Rough figures, taken from calculations and perturbed at random.

Question: For an aluminum-on-gallium substitution next to a carbon-on-gallium substitution in wurtzite GaN (P6₃mc, #186), what is the binding energy ((Al_Ga-C_Ga)•• formed from Al_Ga× + C_Ga••, energy cost of separating the pair) in approximate HSE06 hybrid DFT? Answer: -0.01 eV.
For the electron barrier from InAs into Hg₀.₃₁₂₅Zn₀.₆₈₇₅Se₀.₇₅Te₀.₂₅ of the InAs/Hg₀.₃₁₂₅Zn₀.₆₈₇₅Se₀.₇₅Te₀.₂₅ heterojunction, strained to Cd₀.₀₆₂₅Mg₀.₉₃₇₅Se (110) (remark: this method failed a lab check: barrier for electrons), approximate HSE06 + SOC yields about 0.19 eV.
The maximum saddle-point energy of jumps in which the solute moves for migration of the Sc_Ca–Vac_Ca pair in CaF₂ (Fm3̄m, #225, fluorite-type, charge state -1), according to approximate HSE06 hybrid DFT, is 2.84 eV.
The approximate r2SCAN meta-GGA prediction for the diffusion activation energy Q of Pt migration by the vacancy mechanism in Nb (Im-3m, bcc, on Nb's site, paired with a vacancy of Nb) is about 4.28 eV.
In the case of the P-doped a-Co₀.₅₀Si₀.₅₀/Si contact (sample 2, dopant on Si site 1 in plane 2, with 4 Si neighbors), the E_seg relative to the bulk from approximate HSE06 + SOC is -1.10 eV.
Estimated electron barrier from ZrO₂ into B₆P for the rhombohedral B₆P(011̄2)/orthorhombic ZrO₂(210) heterojunction (approximate r2SCAN+rVV10 with HSE06 band edges): 0.73 eV.
Property: unrelaxed work of separation; system: a-HfSiO₄ covered by Ni₃Al (remark: a learned potential made the glass); approximate r2SCAN meta-GGA value: about 1.51 J/m^2.
The binding energy ((Zn_Ga-Zn_Ga)′ formed from Zn_Ga′ + Zn_Ga×, energy cost of separating the pair) that approximate HSE06 hybrid DFT assigns to a zinc-on-gallium antisite defect next to a zinc-on-gallium antisite defect in InGaZnO₄ (P2/m, #10, alloy in an ordered configuration) is about 0.1 eV.
At the approximate HSE06 + SOC level, the hole barrier from CdS₀.₈₁₂₅Te₀.₁₈₇₅ into Zn₀.₈₁₂₅Mg₀.₁₈₇₅Se₀.₁₈₇₅Te₀.₈₁₂₅ for CdS0.8125Te0.1875/Zn0.8125Mg0.1875Se0.1875Te0.8125 on GaSb(001) is -0.43 eV.
System: Cmcm YGe3(001) on Fm-3m SrF2(111) (remark: this method failed a lab check: work of separation); functional: approximate r2SCAN+rVV10; work of separation: 0.67 J/m^2.
In the case of a magnesium-on-zinc substitution next to a vacant gallium site in InGaZnO₄ (P2/m, #10, alloy in an ordered configuration), the metastable trap level E_t − E_v (−3/−2) from approximate r2SCAN meta-GGA is about 1.36 eV.
The approximate HSE06 hybrid DFT number for the binding energy (neutral pair from neutral constituents, energy cost of separating the pair) of a nitrogen-on-selenium substitution next to a rhenium-on-tungsten substitution in 2H-WSe₂ (remark: the donor level of Re_W is probably too deep) is 1.10 eV.
The approximate r2SCAN meta-GGA prediction for the metastable trap level E_t − E_v (0/+1) of tin at a substitutional site next to a silicon self-interstitial in diamond cubic Si (Fd3̄m, #227) is about 0.6 eV.
For the In₀.₀₆₂₅Al₀.₉₃₇₅As₀.₂₅Sb₀.₇₅/In₀.₁₂₅Ga₀.₈₇₅As₀.₃₁₂₅Sb₀.₆₈₇₅ heterojunction, strained to GaSb (110), the approximate HSE06 + SOC hole barrier from In₀.₀₆₂₅Al₀.₉₃₇₅As₀.₂₅Sb₀.₇₅ into In₀.₁₂₅Ga₀.₈₇₅As₀.₃₁₂₅Sb₀.₆₈₇₅ is -0.54 eV.
As for substitutional Mg on Ge or Si sites at the Si/Si₀.₇₅Ge₀.₂₅(001) heterointerface (1.66·10¹⁴ at./cm²) (remark: the alloy is an ordered stand-in), the energy to move the impurity from the Si₀.₇₅Ge₀.₂₅ interior to the silicon interior with approximate HSE06 hybrid DFT comes out at about 0.3 eV.
Applied to B on C's site next to Be on C's site in C (Fd-3m), approximate HSE06 hybrid DFT gives the binding energy (neutral pair from neutral constituents, energy cost of separating the pair) as 2.19 eV.
